YSi2 in Cmcm by ML-r2SCAN meta-GGA → electron-phonon resistivity at 300 K 22.3 μΩ·cm